Surrogate-model predictions.

- Cu7 Dy1 S8 Se1 Si2 (space group P2_1/m), (012) surface: ML-r2SCAN+rVV10 (remark: 4f levels left out) ionization energy 5.07 eV
- Bi3 Pt1 Rb5 Sr3 (space group Pmn2_1), (100) surface: ML-r2SCAN+rVV10 ionization energy 1.95 eV
- Cd4TeSe5 (space group P21/c), (010) surface: ML-r2SCAN+rVV10 ionization energy 5.31 eV
- La1 O5 Tc1 (space group P2_1), (001) surface: ML-r2SCAN ionization energy 8.08 eV
- In4 Mg1 S7 (space group P-3m1), (11-20) surface: ML-r2SCAN ionization energy 6.08 eV
- CsMgAsCl6 (space group P312), (11-22) surface: ML-r2SCAN+rVV10 ionization energy 6.43 eV
- Mg6 O7 V1 (space group R-3), (01-12) surface: ML-r2SCAN+U ionization energy 2.46 eV
- Ag2 Se4 Si1 Sr1 (space group I-42m), (101) surface: ML-r2SCAN+rVV10 ionization energy 3.91 eV